| crystal | symmetry | functional | minimum plasma frequency [eV] |
|---|---|---|---|
| Sc5Hf4Rh | P4/mmm | ML-r²SCAN | 1.68 |
| Y2CaZn3 | P4/mmm, No. 123 | ML-r²SCAN | 3.65 |